Estimated by a model fitted to DFT

* polar orthorhombic HfO2, As on O's site next to W on Hf's site: ML-HSE06 defect-pair binding energy for As_O(-1) + W_Hf(-4) → As_O–W_Hf(-5) 0.31 eV